Predictions of a model fitted to DFT for real and hypothetical materials (not simulated directly):

ML-DD-RSH-CAM predicts that O vacancy in Na2O3 (Pnnm) (remark: further charges may be stable) has a (+/0) level relative to the valence band maximum of 2.3 eV.